Machine-learning estimates, not calculations

Compound	Case	Functional	Eb (energy cost of separating the pair) for (La_Ga-Niᵢ)¹⁺ formed from La_Ga⁰ + Niᵢ¹⁺ [eV]
gallium mononitride	defect pair of lanthanum incorporated on the gallium sublattice and nickel in an interstitial position (La_Ga–Niᵢ)	surrogate HSE06	0.25